According to ML-DFT-r2SCAN, ScRuRh (space group Pnma, orthorhombic) has a crystal density of 8.66 g/cm3.
At the ML-r2SCAN+rVV10 level, Ni2CSe3 (space group P1, triclinic) shows a crystal density of 6.11 g/cm3.
According to ML-DFT-r2SCAN, Sr4Ca2Ge8As4Pd9 (space group P-62m, hexagonal) has a crystal density of 6.80 g/cm3.
According to ML-DFT-r2SCAN, ZrBe13 (space group Fm-3c) has a crystal density of 2.77 g/cm3.
According to ML-DFT-r2SCAN, NaBa4Y2B8O18ICl2 (space group P42nm, tetragonal) has a crystal density of 4.07 g/cm3.
At the ML-r2SCAN+rVV10 level, As3NiGeSe7 (space group P63, hexagonal) shows a crystal density of 5.16 g/cm3.
At the ML-DFT-r2SCAN level, La2MnNb6Cr3B8P16 (space group P-1, triclinic) shows a crystal density of 5.31 g/cm3.
At the ML-r2SCAN+U level, Y3CeO6 (space group R-3, rhombohedral) shows a crystal density of 5.28 g/cm3.